Values estimated by a neural network for real and hypothetical materials (not simulated directly).

Within ML-r²SCAN with hybrid band edges, amorphous Nd0.8Tb0.2O1.5 on GaN (remark: a learned potential made the glass; this method failed a lab check; 4f levels left out) is found to have a conduction band offset (Nd₀.₈Tb₀.₂O₁.₅ minus GaN) of 1.3 eV.

Within ML-r²SCAN with hybrid band edges, B₀.₆Ta₀.₄O₁.₉/Ge (remark: a learned potential made the glass; this method failed a lab check) is found to have a conduction band offset (B₀.₆Ta₀.₄O₁.₉ minus Ge) of 2.1 eV.

Ca₀.₆Ti₀.₄O₁.₄/single-layer MoTe₂ was studied in ML-r²SCAN with hybrid band edges (remark: a learned potential made the glass; this method failed a lab check), where its conduction band offset (Ca₀.₆Ti₀.₄O₁.₄ minus MoTe₂) equals 2.5 eV.

Ca₀.₆Si₀.₄O₁.₄/GaN was studied in ML-r²SCAN with hybrid band edges (remark: a learned potential made the glass; this method failed a lab check), where its conduction band offset (Ca₀.₆Si₀.₄O₁.₄ minus GaN) equals 2.4 eV.

Within ML-r²SCAN with hybrid band edges, Hf₂La₂O₇/single-layer MoS₂ (remark: a learned potential made the glass; this method failed a lab check) is found to have a conduction band offset (Hf₂La₂O₇ minus MoS₂) of 3.4 eV.

Within ML-r²SCAN with hybrid band edges, Hf₀.₈Ti₀.₂O₁.₂₂As₀.₅₂/4H-SiC (remark: a learned potential made the glass; this method failed a lab check) is found to have a conduction band offset (Hf₀.₈Ti₀.₂O₁.₂₂As₀.₅₂ minus 4H-SiC) of 0.0 eV.

Within ML-r²SCAN with hybrid band edges, La₀.₆Nb₀.₄O₁.₉/GaAs (remark: a learned potential made the glass; this method failed a lab check) is found to have a conduction band offset (La₀.₆Nb₀.₄O₁.₉ minus GaAs) of 1.6 eV.

Within ML-r²SCAN with hybrid band edges, amorphous Al0.9Zr0.1O1.55 on SiGe (remark: a learned potential made the glass; this method failed a lab check) is found to have a conduction band offset (Al₀.₉Zr₀.₁O₁.₅₅ minus SiGe) of 2.2 eV.

Ta₀.₉P₀.₁O₂.₄/single-layer WS₂ was studied in ML-r²SCAN with hybrid band edges (remark: a learned potential made the glass; this method failed a lab check), where its conduction band offset (Ta₀.₉P₀.₁O₂.₄ minus WS₂) equals 0.6 eV.

Within ML-r²SCAN with hybrid band edges, Ga₀.₈Hf₀.₂O₁.₆/SiGe (remark: a learned potential made the glass; this method failed a lab check) is found to have a conduction band offset (Ga₀.₈Hf₀.₂O₁.₆ minus SiGe) of 0.3 eV.

Sc₀.₉B₀.₁O₁.₅/single-layer WS₂ was studied in ML-r²SCAN with hybrid band edges (remark: a learned potential made the glass; this method failed a lab check), where its conduction band offset (Sc₀.₉B₀.₁O₁.₅ minus WS₂) equals 2.4 eV.

Ge₀.₇Ti₀.₃O₂/GaN was studied in ML-r²SCAN with hybrid band edges (remark: a learned potential made the glass; this method failed a lab check), where its conduction band offset (Ge₀.₇Ti₀.₃O₂ minus GaN) equals 1.3 eV.

Sc₀.₈Er₀.₂O₁.₅/InSb was studied in ML-r²SCAN with hybrid band edges (remark: a learned potential made the glass; this method failed a lab check; 4f levels left out), where its conduction band offset (Sc₀.₈Er₀.₂O₁.₅ minus InSb) equals 3.2 eV.

amorphous Ga0.6Si0.4O1.7 on monolayer WS2 was studied in ML-r²SCAN with hybrid band edges (remark: a learned potential made the glass; this method failed a lab check), where its conduction band offset (Ga₀.₆Si₀.₄O₁.₇ minus WS₂) equals 0.5 eV.

Within ML-r²SCAN with hybrid band edges, Hf₀.₈Nb₀.₂O₁.₈N₀.₂/GaN (remark: a learned potential made the glass; this method failed a lab check) is found to have a conduction band offset (Hf₀.₈Nb₀.₂O₁.₈N₀.₂ minus GaN) of 1.1 eV.

Within ML-r²SCAN with hybrid band edges, Si₀.₅Be₀.₅O₁.₂₉N₀.₁₄/4H-SiC (remark: a learned potential made the glass; this method failed a lab check) is found to have a conduction band offset (Si₀.₅Be₀.₅O₁.₂₉N₀.₁₄ minus 4H-SiC) of 2.4 eV.

Al₀.₇Ta₀.₃O₁.₅₄N₀.₁₇/InAs was studied in ML-r²SCAN with hybrid band edges (remark: a learned potential made the glass; this method failed a lab check), where its conduction band offset (Al₀.₇Ta₀.₃O₁.₅₄N₀.₁₇ minus InAs) equals 3.1 eV.

Hf₀.₅Lu₀.₅O₁.₂₂Si₀.₅₂/GaN was studied in ML-r²SCAN with hybrid band edges (remark: a learned potential made the glass; this method failed a lab check), where its conduction band offset (Hf₀.₅Lu₀.₅O₁.₂₂Si₀.₅₂ minus GaN) equals 1.7 eV.

Within ML-r²SCAN with hybrid band edges, CaSe/4H-SiC (remark: a learned potential made the glass; this method failed a lab check) is found to have a conduction band offset (CaSe minus 4H-SiC) of 0.0 eV.

Within ML-r²SCAN with hybrid band edges, Pr₀.₇Nb₀.₃O₁.₈/4H-SiC (remark: a learned potential made the glass; this method failed a lab check; 4f levels left out) is found to have a conduction band offset (Pr₀.₇Nb₀.₃O₁.₈ minus 4H-SiC) of 0.0 eV.

Within ML-r²SCAN with hybrid band edges, Be₀.₉Ti₀.₁O₁.₁/single-layer MoSe₂ (remark: a learned potential made the glass; this method failed a lab check) is found to have a conduction band offset (Be₀.₉Ti₀.₁O₁.₁ minus MoSe₂) of 2.2 eV.

Within ML-r²SCAN with hybrid band edges, amorphous Ta1O1.52P0.65 on Si (remark: a learned potential made the glass; this method failed a lab check) is found to have a conduction band offset (Ta₁O₁.₅₂P₀.₆₅ minus Si) of 0.6 eV.

Within ML-r²SCAN with hybrid band edges, Y₀.₅Be₀.₅O₁.₅Bi₀.₁₇/4H-SiC (remark: a learned potential made the glass; this method failed a lab check) is found to have a conduction band offset (Y₀.₅Be₀.₅O₁.₅Bi₀.₁₇ minus 4H-SiC) of 0.1 eV.

Ta₀.₇Ca₀.₃O₁.₂₅N₀.₅₃/single-layer MoS₂ was studied in ML-r²SCAN with hybrid band edges (remark: a learned potential made the glass; this method failed a lab check), where its conduction band offset (Ta₀.₇Ca₀.₃O₁.₂₅N₀.₅₃ minus MoS₂) equals 1.5 eV.

Within ML-r²SCAN with hybrid band edges, Pr₀.₉Ca₀.₁O₁.₄₅/4H-SiC (remark: a learned potential made the glass; this method failed a lab check; 4f levels left out) is found to have a conduction band offset (Pr₀.₉Ca₀.₁O₁.₄₅ minus 4H-SiC) of -0.3 eV.

Sr₀.₇Al₀.₃O₀.₈₄N₀.₂₁/Si₃Ge was studied in ML-r²SCAN with hybrid band edges (remark: a learned potential made the glass; this method failed a lab check), where its conduction band offset (Sr₀.₇Al₀.₃O₀.₈₄N₀.₂₁ minus Si₃Ge) equals 1.0 eV.

Al₀.₈La₀.₂O₁.₂₉N₀.₁₄/single-layer WSe₂ was studied in ML-r²SCAN with hybrid band edges (remark: a learned potential made the glass; this method failed a lab check), where its conduction band offset (Al₀.₈La₀.₂O₁.₂₉N₀.₁₄ minus WSe₂) equals 1.9 eV.

Ta₀.₉Ca₀.₁O₂.₃₅/Si was studied in ML-r²SCAN with hybrid band edges (remark: a learned potential made the glass; this method failed a lab check), where its conduction band offset (Ta₀.₉Ca₀.₁O₂.₃₅ minus Si) equals 0.7 eV.

Within ML-r²SCAN with hybrid band edges, TmScO₃/InAs (remark: a learned potential made the glass; this method failed a lab check; 4f levels left out) is found to have a conduction band offset (TmScO₃ minus InAs) of 3.4 eV.

B₀.₉Ti₀.₁Se₁.₅₅/single-layer MoS₂ was studied in ML-r²SCAN with hybrid band edges (remark: a learned potential made the glass; this method failed a lab check), where its conduction band offset (B₀.₉Ti₀.₁Se₁.₅₅ minus MoS₂) equals 1.6 eV.

Within ML-r²SCAN with hybrid band edges, Si₀.₆Hf₀.₄O₁.₇₁N₀.₁₉/GaN (remark: a learned potential made the glass; this method failed a lab check) is found to have a conduction band offset (Si₀.₆Hf₀.₄O₁.₇₁N₀.₁₉ minus GaN) of 2.9 eV.

Al₀.₅Zr₀.₅O₁.₂₇N₀.₃₂/GaN was studied in ML-r²SCAN with hybrid band edges (remark: a learned potential made the glass; this method failed a lab check), where its conduction band offset (Al₀.₅Zr₀.₅O₁.₂₇N₀.₃₂ minus GaN) equals 1.4 eV.